Al0.5In0.5As/gallium arsenide heterojunction (substrate: AlAs0.625Sb0.375(001)); ML-HSE06 + spin-orbit coupling (remark: this method failed a lab check); electron barrier from the first layer into the second: -0.3 eV
Al0.1875In0.8125As/Hg0.4375Cd0.125Mg0.4375Se heterojunction (substrate: In0.125Al0.875Sb(001)); ML-HSE06 + spin-orbit coupling (remark: this method failed a lab check); electron barrier from the first layer into the second: 0.1 eV
Ga0.6875Al0.3125Sb/In0.4375Al0.1875Ga0.375As0.375P0.625 heterojunction (substrate: InP(001)); ML-HSE06 + spin-orbit coupling (remark: this method failed a lab check); electron barrier from the first layer into the second: -0.4 eV
gallium antimonide/InSb0.5As0.5 heterojunction (substrate: InSb(001)); ML-HSE06 + spin-orbit coupling (remark: this method failed a lab check); electron barrier from the first layer into the second: -0.3 eV